Throughout this document, values are a machine-learned model's estimates of what the named functional would produce, not calculations or measurements. Some random noise has been added.

The ML-predicted r2SCAN+rVV10 relaxed work of separation for a film of Pb(111) on AlPO₄(10-12) with 7.4 atoms of oxygen per square nanometre at the interface (remark: this method failed a lab check: a work of adhesion's change between two substrates) is 0.51 J/m2.
Going by ML-predicted HSE06, the interstitial detachment energy (cost of moving the added interstitial far from the cluster, all species neutral) for the defect in silicon made by adding a single tantalum interstitial to the Bi2V cluster should be 2.4 eV.
Here the association energy (positive means attraction) for neutral pair from neutral constituents for an indium vacancy paired with a fluorine dopant on an arsenic site in CuAu-I ordered In0.5Ga0.5As (ordered alloy phase) is given by ML-predicted HSE06 as 1.91 eV.
Property: solute segregation energy (energy with the dopant at its preferred interface site less that with it in the semiconductor); system: the Li_i defect at the Si(111) face beneath a layer of Hf₅Ge₃ (remark: an idealized interface); ML-predicted r²SCAN value: about -1.0 eV.
Within the ML-predicted r²SCAN approximation, the segregation energy (minimum dopant energy over interface sites minus its energy within the semiconductor) for an interface between ZrCu₅ and Si(111) containing one chlorine atom in an interstitial position (remark: an idealized interface) takes the value -2.0 eV.
According to ML-predicted r²SCAN, the segregation energy per dopant atom for substitutional magnesium at the interface of CoSi on Si(111) (remark: an idealized interface) equals about -2.9 eV.
For the interface segregation energy (lowest-energy interface site minus semiconductor bulk site) for indium occupying one Ge site at the interface that Ge(001) forms with PtIn₂ (remark: an idealized interface), the ML-predicted r²SCAN value is -0.56 eV.
[ML-predicted r²SCAN] The relaxed separation energy per unit area for Ta-terminated Ta₂AlC(0001) covered first with 3.1e14 atoms/cm² of hydrogen and then with Ag(001) (remark: not checked against measurements) is 2.39 J/m2.
With the ML-predicted HSE06 functional, the pairing energy for neutral pair from neutral constituents (energy cost of separating the pair) for a substitutional Pd impurity at the Mg site adjacent to B at an interstitial site in B1 MgO works out to 4.24 eV.
The table lists the ML-predicted HSE06 E_bind (positive if bound) for neutral pair from neutral constituents for Sb at the As position complexed with a Sc interstitial in cubic BAs (F-43m, No. 216) as 0.0 eV.
The entry for the Zr-S pair (Zr_i–S_Ge) in Ge (germanium) records the ML-predicted HSE06 binding energy (positive if they attract) (between neutral defects) as about 1.85 eV.
Next is nickel at an interstitial site at the boundary between Si(111) and a film of HfIr₃ (remark: an idealized interface), where ML-predicted r²SCAN puts the interface segregation energy (lowest-energy interface site minus semiconductor bulk site) at -1.72 eV.
In ML-predicted HSE06, the pair binding energy (energy released on pairing) for neutral defects associated with the Cl–Zr complex (Cl_i–Zr_i) in ceria (ceric oxide) (Fm-3m, No. 225) is about 2.8 eV.
Note on Ca on Ge's site next to Te on Ge's site in diamond-cubic Ge (Fd-3m): E$_{bind}$ (neutral defects, positive means attraction) with ML-predicted HSE06 is 2.2 eV.
When Y on Si's site next to interstitial Zn in diamond cubic Si (Fd-3m) is treated with ML-predicted HSE06, the binding energy (positive if they attract) (between neutral defects) is 2.3 eV.
The value we adopt for the ML-predicted r²SCAN segregation energy of carbon substituting for Si at the buried interface of VPt₂ (relaxed from COD 1538092)-covered Si(110) (remark: an idealized interface) is -0.9 eV.
